Machine-learning estimates, not calculations

{"compound": "Fm-3m InTe(111) on Pm-3m PrCd(100)", "method": "ML-estimated r²SCAN+rVV10", "work of separation (WoS) [J m-2]": 2.26}
{"compound": "hexagonal Nb2GaC (0001)/cubic TiIr3 (110)", "method": "ML-estimated r²SCAN+rVV10", "work of separation (WoS) [J m-2]": 6.21}
{"compound": "tetragonal ZrSiS (001)/cubic LuPd (110)", "method": "ML-estimated r²SCAN+rVV10", "work of separation (WoS) [J m-2]": 1.6}
{"compound": "Pm-3m TmIn3(111) on P63/mmc Hf(10-11)", "method": "ML-estimated r²SCAN+rVV10", "work of separation (WoS) [J m-2]": 2.84}
{"compound": "orthorhombic SrSn (010)/hexagonal WN (0001)", "method": "ML-estimated r²SCAN+rVV10", "work of separation (WoS) [J m-2]": 2.66}
{"compound": "cubic CoSi2 (111)/tetragonal TiAl3 (112)", "method": "ML-estimated r²SCAN+rVV10", "work of separation (WoS) [J m-2]": 2.8}
{"compound": "hexagonal Sr3GaN3 (0001)/wurtz-kesterite Ag2ZnSiS4 (010)", "method": "ML-estimated r²SCAN+rVV10", "work of separation (WoS) [J m-2]": 0.93}
{"compound": "P4132 Nb3Al2C(110) on Pnma SrY2O4(001)", "method": "ML-estimated r²SCAN+rVV10", "remark": "this method failed a lab check: work of separation", "work of separation (WoS) [J m-2]": 1.65}